Estimated by a model fitted to DFT

{"compound": "tetragonal FePt(001)/hexagonal NbN(10-12)", "method": "estimated r2SCAN+rVV10", "interface separation energy [J m-2]": 4.03}
{"compound": "RuAl(110) bonded to Ti-terminated Ti₅Si₃(0001) (Mn5Si3 structure)", "method": "estimated r2SCAN+rVV10", "remark": "this method has passed no lab check, and failed one on pairs that react", "work of interfacial separation per unit area [J m-2]": 3.68}
{"compound": "cubic Fe(110)/hexagonal NbB₂(11-20)", "method": "estimated r2SCAN+rVV10", "interface separation energy [J m-2]": 4.52}
{"compound": "monoclinic Y₂Si₂O₇(110)/cubic GeTe(100)", "method": "estimated r2SCAN+rVV10", "interface separation energy [J m-2]": 0.42}